Approximate values from a learned model.

compound & space group & functional & result \\
\hline
FeCo$_4$Zn$_3$ intermetallic & #123 & ML-r²SCAN & universal anisotropy index 2.49 \\
Ba4Al3Zn3Pt4 & P-3m1 & ML-r²SCAN & daylight through a 10 nm film 39.3 % \\